Estimated by a model fitted to DFT

We ran estimated r²SCAN+rVV10 on a film of tellurium(10-10) (P3_121) on indium nitride (10-10) (P6_3mc) and found that its interface separation energy is 0.95 J/m².
We ran estimated r²SCAN+rVV10 on a film of aluminum niobate (001) (C2/m) on YCuS2(100) (Pnma) and found that its interface separation energy is 0.64 J/m².
When a film of HoTl(110) (Pm-3m) on Ti3InN(110) (Pm-3m) is calculated with estimated r²SCAN+rVV10, the interface separation energy is 3.04 J/m².
We ran estimated r²SCAN+rVV10 on a film of ruthenium(0001) (P6_3/mmc) on KErS2(10-11) (R-3m) (remark: this method failed a lab check: work of separation) and found that its interface separation energy is 1.34 J/m².
When a film of Nb2AlC(0001) (P6_3/mmc) on hafnium dodecaboride (111) (Fm-3m) is calculated with estimated r²SCAN+rVV10, the interface separation energy is 8.28 J/m².
When a film of lithium phosphide (10-10) (P6_3/mmc) on silver copper sulfide (010) (Cmcm) is calculated with estimated r²SCAN+rVV10, the interface separation energy is 0.61 J/m².
When a film of Sr3SnO(100) (Pm-3m) on molybdenum ditelluride (0001) (P6_3/mmc) is calculated with estimated r²SCAN+rVV10 (remark: this method failed a lab check: work of separation), the interface separation energy is 0.94 J/m².
We ran estimated r²SCAN+rVV10 on a film of CaGeN2(110) (I-42d) on SnSb2Te4(0001) (R-3m) and found that its interface separation energy is 0.39 J/m².
When a film of Ru2B3(10-12) (P6_3/mmc) on barium tungstate (101) (I4_1/a) is calculated with estimated r²SCAN+rVV10 (remark: this method failed a lab check: work of separation), the interface separation energy is 1.15 J/m².
When a film of Ru5Si3(010) (Pbam) on LaZn5(10-10) (P6/mmm) is calculated with estimated r²SCAN+rVV10, the interface separation energy is 4.26 J/m².
We ran estimated r²SCAN+rVV10 on a film of copper dialuminide (110) (I4/mcm) on yttrium disilicide (10-10) (P6/mmm) and found that its interface separation energy is 1.89 J/m².
We ran estimated r²SCAN+rVV10 on a film of tellurium trioxide (01-12) (R-3c) on bismuth vanadate (010) (C2/c) and found that its interface separation energy is 1.88 J/m².
We ran estimated r²SCAN+rVV10 on a film of tantalum diboride (0001) (P6/mmm) on actinium dihydride (110) (Fm-3m) and found that its interface separation energy is 1.92 J/m².
When a film of thorium monotelluride (110) (Pm-3m) on NaTmS2(0001) (R-3m) is calculated with estimated r²SCAN+rVV10 (remark: this method failed a lab check: work of separation), the interface separation energy is 1 J/m².
We ran estimated r²SCAN+rVV10 on P-62m Pd2Si(10-10) on I4/mcm CoSn2(100) and found that its interface separation energy is 2.26 J/m².
When a film of SrN2O6(100) (Pa-3) on zinc aluminum selenide (001) (I-4) is calculated with estimated r²SCAN+rVV10, the interface separation energy is 0.43 J/m².
We ran estimated r²SCAN+rVV10 on aluminum(111) on top of zinc oxide (11−20) (remark: this method failed a lab check: a work of adhesion's change between two substrates) and found that its work of interfacial separation per unit area is 1.65 J/m².
When a film of NdZn(110) (Pm-3m) on lead telluride (110) (Fm-3m) is calculated with estimated r²SCAN+rVV10 (remark: this method failed a lab check: work of separation), the interface separation energy is 1.39 J/m².
When a film of tin(110) (I4_1/amd) on potassium bismuthide (10-10) (P6_3/mmc) is calculated with estimated r²SCAN+rVV10 (remark: this method failed a lab check: work of separation), the interface separation energy is 0.69 J/m².
We ran estimated r²SCAN+rVV10 on a film of TiTc(110) (Pm-3m) on V3S(100) (I-42m) and found that its interface separation energy is 4.42 J/m².
When a film of discandium carbide (0001) (P-3m1) on platinum(100) (Fm-3m) is calculated with estimated r²SCAN+rVV10, the interface separation energy is 5.65 J/m².
We ran estimated r²SCAN+rVV10 on a film of yttrium tantalate (001) (P2/c) on potassium phosphide (10-10) (P6_3/mmc) and found that its interface separation energy is 0.68 J/m².
When a film of diplatinum silicide (101) (I4/mmm) on potassium sulfide (111) (Fm-3m) is calculated with estimated r²SCAN+rVV10 (remark: this method failed a lab check: work of separation), the interface separation energy is 0.62 J/m².
When a film of ZrRh3(111) (Pm-3m) on tin dioxide (101) (P4_2/mnm) is calculated with estimated r²SCAN+rVV10 (remark: this method failed a lab check: work of separation), the interface separation energy is 2.93 J/m².
When a film of molybdenum dioxide (100) (P4_2/mnm) on arsenic trisulfide (010) (P2_1/c) is calculated with estimated r²SCAN+rVV10 (remark: this method failed a lab check: work of separation), the interface separation energy is 0.27 J/m².
When a film of NbIr(110) (P4/mmm) on ScNiSb(100) (F-43m) is calculated with estimated r²SCAN+rVV10 (remark: this method failed a lab check: work of separation), the interface separation energy is 3.26 J/m².
We ran estimated r²SCAN+rVV10 on beryllium(0001) on top of zirconium nitride (001) (remark: this method has passed no lab check, and failed one on pairs that react) and found that its work of interfacial separation per unit area is 2.28 J/m².
When a film of niobium gallium carbide (0001) (P6_3/mmc) on calcium sulfide (100) (Fm-3m) is calculated with estimated r²SCAN+rVV10 (remark: this method failed a lab check: work of separation), the interface separation energy is 1.24 J/m².
When a film of V2GaC(10-10) (P6_3/mmc) on MgPd(110) (Pm-3m) is calculated with estimated r²SCAN+rVV10, the interface separation energy is 1.61 J/m².
We ran estimated r²SCAN+rVV10 on a film of Zr3Ge(100) (P4_2/n) on germanium(100) (Fd-3m) (remark: this method failed a lab check: work of separation) and found that its interface separation energy is 3.14 J/m².
When a film of thorium monophosphide (100) (Fm-3m) on strontium pyroniobate (010) (Cmc2_1) is calculated with estimated r²SCAN+rVV10 (remark: this method failed a lab check: work of separation), the interface separation energy is 1.17 J/m².
When a film of gallium phosphide (110) (F-43m) on Ba2ZnN2(001) (I4/mmm) is calculated with estimated r²SCAN+rVV10, the interface separation energy is 0.87 J/m².